A fitted model's guesses for known or invented materials (not calculations):

FrSH [I4/m] by ML-r2SCAN+rVV10 and HSE06 -> total IR intensity 522 km/mol
Bi₂Se₆O₂₁ [P1̄] by ML-DFT-r2SCAN -> total IR intensity 18042 km/mol